Neural-network predictions for known or invented materials.

(010)-oriented NpPaAc<sub>2</sub>N<sub>6</sub> surface (No. 14) by ML-r2SCAN => specific surface energy 1.2 J/m²